Surrogate-model predictions

Crystal	Method	Remark	Result
ZrO2(110) (Fm-3m) with a CoGe(110) (C2/m) overlayer	surrogate r²SCAN+rVV10	this method failed a lab check: work of separation	work of interfacial separation 1.33 J/m2
PdCoO2(01-12) (R-3m) with a SmRh(111) (Pm-3m) overlayer	surrogate r²SCAN+rVV10	-	work of interfacial separation 3.12 J/m2
Sc3InN(110) (Pm-3m) with a Zr5Si3(10-10) (P6_3/mcm) overlayer	surrogate r²SCAN+rVV10	-	work of interfacial separation 2.71 J/m2
Ni3P(110) (I-4) with a TiTc(100) (Pm-3m) overlayer	surrogate r²SCAN+rVV10	-	work of interfacial separation 4.3 J/m2
F-43m BAs(111)B on R-3m RbTmO2(0001)	surrogate r²SCAN+rVV10	-	work of interfacial separation 0.49 J/m2
Sc(0001) on TaN(10−11) (ε-TaN structure)	surrogate r²SCAN+rVV10	this method has passed no lab check, and failed one on pairs that react	work of separation (WoS) 4.05 J/m2
NiSi2(111) (Fm-3m) with a NiS(10-11) (R3m) overlayer	surrogate r²SCAN+rVV10	-	work of interfacial separation 1.6 J/m2
BaF2(110) (Fm-3m) with a Ti6Ge5(010) (Ibam) overlayer	surrogate r²SCAN+rVV10	this method failed a lab check: work of separation	work of interfacial separation 1.21 J/m2
CaMgC2O6(21-34) (R-3) with a Ta2C(01-11) (P-3m1) overlayer	surrogate r²SCAN+rVV10	this method failed a lab check: work of separation	work of interfacial separation 1.09 J/m2
Cu2CdSiSe4(010) (Pmn2_1) with a Na2O(111) (Fm-3m) overlayer	surrogate r²SCAN+rVV10	-	work of interfacial separation 0.38 J/m2
Cu(001) on top of NiGe(210) (MnP structure)	surrogate r²SCAN+rVV10	this method has passed no lab check, and failed one on pairs that react	work of separation (WoS) 2.61 J/m2
GaSb(111)A (F-43m) with a Ga(001) (Cmce) overlayer	surrogate r²SCAN+rVV10	this method failed a lab check: work of separation	work of interfacial separation 1.08 J/m2
Co2MnGe(100) (Fm-3m) with a Pt(100) (Fm-3m) overlayer	surrogate r²SCAN+rVV10	-	work of interfacial separation 5.44 J/m2
CoSi2(111) (Fm-3m) with a TaGe2(10-10) (P6_222) overlayer	surrogate r²SCAN+rVV10	-	work of interfacial separation 2.82 J/m2
BiVO4(110) (C2/c) with a SnS2(0001) (P-3m1) overlayer	surrogate r²SCAN+rVV10	-	work of interfacial separation 0.25 J/m2
LiI(100) (Fm-3m) with a CuAu3(100) (Pm-3m) overlayer	surrogate r²SCAN+rVV10	this method failed a lab check: work of separation	work of interfacial separation 0.62 J/m2
RbSmO2(10-14) (R-3m) with a Ni2Ge(100) (Pnma) overlayer	surrogate r²SCAN+rVV10	this method failed a lab check: work of separation	work of interfacial separation 1.25 J/m2
Au(111) on top of RuB2(210) (ruthenium diboride structure)	surrogate r²SCAN+rVV10	this method has passed no lab check, and failed one on pairs that react	work of separation (WoS) 2.74 J/m2
Li2O(111) (Fm-3m) with a Pd(111) (Fm-3m) overlayer	surrogate r²SCAN+rVV10	this method failed a lab check: work of separation	work of interfacial separation 0.83 J/m2
SrP(10-10) (P-62m) with an YGa2(10-11) (P6/mmm) overlayer	surrogate r²SCAN+rVV10	this method failed a lab check: work of separation	work of interfacial separation 1.52 J/m2
MgSiAs2(001) (I-42d) with a Ta2Ni(110) (I4/mcm) overlayer	surrogate r²SCAN+rVV10	this method failed a lab check: work of separation	work of interfacial separation 3.32 J/m2
AuZn(100) (Pm-3m) with a Nb4N5(001) (I4/m) overlayer	surrogate r²SCAN+rVV10	-	work of interfacial separation 1.89 J/m2
Ni2In3(01-11) (P-3m1) with a LaMg(100) (Pm-3m) overlayer	surrogate r²SCAN+rVV10	-	work of interfacial separation 2.28 J/m2
CuInSe2(110) (I-42d) with a VH2(110) (Fm-3m) overlayer	surrogate r²SCAN+rVV10	this method failed a lab check: work of separation	work of interfacial separation 1.35 J/m2